# Neural-network predictions (not calculations)

MnTi4Te8 (space group C2/m) / ML-r²SCAN+rVV10 / predicted energy gap 0.0 eV
Al2O3(0001) [R-3c] grown on Cu2HgSiSe4(110) [Pmn2_1] / ML-r²SCAN+rVV10 with HSE06 band edges / VBO (Al2O3 relative to Cu2HgSiSe4) -2.3 eV
In7 Rh10 Ru4 Sc3 (space group R-3m) / ML-r2SCAN meta-GGA / shear modulus μ 77 GPa
Ag3 Ga8 Ho3 Ir1 Ni3 (space group Immm), (011) surface plane / ML-r2SCAN meta-GGA / E_vac − E_F 4.1 eV
InGaAs (81.25% In)/ZnCdSe (37.5% Zn) heterojunction, (001) orientation, at the in-plane lattice constant of InP / ML-HSE06+SOC (remark: this method failed a lab check) / VBO (In0.8125Ga0.1875As relative to Zn0.375Cd0.625Se) 0.9 eV
RbNaMoO4·2H2O (space group P2_12_12_1), (010) surface plane, from the bulk band edges / ML-r2SCAN meta-GGA / IP 7.0 eV
Ir4 Rh1 Ta5 (space group P4/mmm) / ML-r2SCAN meta-GGA / predicted energy gap 0.0 eV
Cu5 Nb3 O12 (space group P1) / ML-r2SCAN meta-GGA / lattice contribution to the thermal conductivity at 300 K (directional average, single isotope per element, r2SCAN + BTE) 2.5 W/m-K
Cd2SnGeP4 (space group I-4), Li on Cd's site / ML-HSE06 hybrid DFT (remark: further charges may be stable) / charge-state transition level (0/1−) referenced to the VBM 0.0 eV
a-ZrO2 with an In3Ni metal gate / ML-r2SCAN meta-GGA (remark: a learned potential made the glass) / work of adhesion W_ad for rigid separation 0.4 J/m^2
PbIn2O4 (space group Fd-3m) / ML-r²SCANh / electronic part of the relative permittivity (ε_el) 4.5
1L-BiOCl on a TiS2 electrode / ML-r²SCAN+rVV10 / work of adhesion W_adh for rigid separation 0.2 J/m^2
In0.8125Al0.1875As0.625Sb0.375/In0.875Al0.125P on InAs(001) / ML-HSE06+SOC (remark: this method failed a lab check) / CBO (In0.875Al0.125P relative to In0.8125Al0.1875As0.625Sb0.375) 0.2 eV
ordered Sn0.25Si0.75C (space group P6_3mc) / ML-r2SCAN meta-GGA / clamped-ion permittivity ε_∞ computed with the r2SCAN functional 7.1
monolayer WSSe (Se side down) on AuIn2(111) / ML-r²SCAN+rVV10 / work of adhesion W_adh for rigid separation 0.4 J/m^2
Al(111) [Fm-3m]/C(100) [Fd-3m] / ML-r²SCAN+rVV10 with HSE06 band edges (remark: this method failed a lab check) / Schottky barrier Φ_n 4.4 eV
a-ZrO2 with a Lu3Si metal gate / ML-r2SCAN meta-GGA (remark: a learned potential made the glass) / work of adhesion W_ad for rigid separation 4.5 J/m^2
Ni2 Y3 Zn1 (space group P4/mmm) / ML-r2SCAN meta-GGA / predicted energy gap 0.0 eV
NiAl(110) on an YF3(111) (β-YF3 structure) substrate / ML-r²SCAN+rVV10 (remark: this method failed a lab check) / work of separation 0.6 J/m^2
In0.125Al0.0625Ga0.8125As/HgMgSe (50% Hg) heterojunction, (001) orientation, at the in-plane lattice constant of GaAs / ML-HSE06+SOC (remark: this method failed a lab check) / CBO (Hg0.5Mg0.5Se relative to In0.125Al0.0625Ga0.8125As) -0.6 eV
Ir2 Rh1 (space group P-3m1), (01-12) surface plane / ML-r2SCAN meta-GGA / surface energy per unit area 2.8 J/m^2
Be1 Lu4 O10 Sn3 (space group P2_1/m), (010) surface plane / ML-r2SCAN meta-GGA / surface energy per unit area 0.6 J/m^2
Si(110) with a ScGe overlayer, with segregated O / ML-r²SCAN with HSE06 band edges (remark: this method failed a lab check) / Schottky barrier Φ_n 0.4 eV
Cl3 Ga1 Hg1 (space group P2_1) / ML-r²SCAN+rVV10 / lattice contribution to the thermal conductivity at 300 K (directional average, single isotope per element, r2SCAN + BTE) 0.3 W/m-K
Pd1 Sr2 (space group Pnma), neutral Sr vacancy (V_Sr), Sr-rich chemical potentials / ML-r2SCAN meta-GGA / formation energy 1.4 eV
Fm-3m KCl(110) on Pn-3m SiC2N4(110) / ML-r²SCAN+rVV10 with HSE06 band edges / VBO (KCl relative to SiC2N4) -0.6 eV
a-HfO2 with a largely disordered Sc3Ru metal gate, interfacial oxygen 4.5 nm⁻² / ML-r2SCAN meta-GGA (remark: a learned potential made the glass; this method failed a lab check) / effective work function 3.4 eV
O5 Ra1 Sr4 (space group R-3m) / ML-HSE06, on the structure from r²SCAN+rVV10 / optical dielectric constant ε_∞ calculated with HSE06 3.5
MnTe(10-12) [P6_3/mmc] covered by YCuS2(001) [Pnma] / ML-r²SCAN+rVV10 (remark: this method failed a lab check) / work of separation 0.6 J/m^2
ordered Ba0.375Ca0.625Te (space group R-3m), N on the Te site (N_Te) / ML-r²SCAN+rVV10 with HSE06 band edges (remark: further charges may be stable) / charge-state transition level (0/1−) referenced to the VBM 0.6 eV
MgMoO4 (space group C2/m), Li on Mg's site / ML-HSE06 hybrid DFT (remark: further charges may be stable) / charge-state transition level (1+/0) referenced to the VBM 0.8 eV
β-Al1.25In0.5Ga0.25O3/β-(Al0.25Ga0.75)2O3 heterojunction, (010) orientation, at the in-plane lattice constant of β-Al0.75Ga1.25O3 / an ML model of a dielectric-dependent hybrid+SOC (remark: this method failed a lab check) / VBO (β-Al1.25In0.5Ga0.25O3 relative to β-Al0.5Ga1.5O3) -0.2 eV